Estimated by a model fitted to DFT

Within ML-estimated DFT-HSE06, the complex formed by interstitial hydrogen and arsenic on the oxygen site in romarchite (stannous oxide) is found to have an E_b (isolated defects minus complex) for E_F = E_v + E_g/2 of 0.55 eV.

The complex formed by zirconium on the silicon site and titanium on the silicon site in β-silicon nitride was studied in surrogate DFT-HSE06, where its E_b (isolated defects minus complex) for Ti_Si^{-1} + Zr_Si^{0} ⇌ (Ti_Si–Zr_Si)^{-1} equals 0.21 eV.

Within surrogate DFT-HSE06, Mg on Al's site next to Re on Al's site in α-Al2O3 in R-3c is found to have an E_b (isolated defects minus complex) for Mg_Al^{-1} + Re_Al^{+4} ⇌ (Mg_Al–Re_Al)^{+3} of 1.69 eV.

The complex formed by interstitial potassium and chlorine on the oxygen site in monoclinic zirconium dioxide was studied in estimated DFT-HSE06, where its E_b (isolated defects minus complex) for n-type limit, E_F = E_c equals 0.35 eV.

S on N's site next to interstitial Li in wurtzite AlN in P63mc was studied in ML-DFT-HSE06, where its E_b (isolated defects minus complex) for S_N^{0} + Li_i^{+1} ⇌ (S_N–Li_i)^{+1} equals 0.26 eV.

Within estimated DFT-HSE06, the complex formed by interstitial potassium and interstitial cobalt in molybdenite (molybdenum disulphide) in P63/mmc is found to have an E_b (isolated defects minus complex) for neutral pair from neutral constituents of 0.02 eV.

The complex formed by germanium on the zinc site and germanium on the zinc site in IGZO in P2/m (ordered alloy structure) was studied in surrogate DFT-HSE06, where its E_b (isolated defects minus complex) for p-type limit, E_F = E_v equals -1.19 eV.

The complex formed by interstitial lithium and interstitial chromium in c-silicon was studied in ML-estimated DFT-HSE06, where its E_b (isolated defects minus complex) for E_F = E_v + E_g/2 equals -0.17 eV.

Cu on Si's site next to Na on Zr's site in ZrSiO4 in I41/amd was studied in ML-estimated DFT-HSE06, where its E_b (isolated defects minus complex) for Cu_Si^{0} + Na_Zr^{-1} ⇌ (Cu_Si–Na_Zr)^{-1} equals 0.99 eV.

Within ML-DFT-HSE06, the complex formed by interstitial chromium and iodine on the arsenic site in cubic gallium(III) arsenide is found to have an E_b (isolated defects minus complex) for I_As^{0} + Cr_i^{0} ⇌ (I_As–Cr_i)^{0} of 0.5 eV.

The complex formed by yttrium on the silicon site and phosphorus on the silicon site in α-quartz silicon dioxide was studied in ML-predicted DFT-HSE06, where its E_b (isolated defects minus complex) for neutral pair from neutral constituents equals 6.09 eV.

Within ML-DFT-HSE06, the complex formed by magnesium on the silicon site and germanium on the hafnium site in hafnium orthosilicate in I41/amd is found to have an E_b (isolated defects minus complex) for Ge_Hf^{0} + Mg_Si^{+1} ⇌ (Ge_Hf–Mg_Si)^{+1} of 1.09 eV.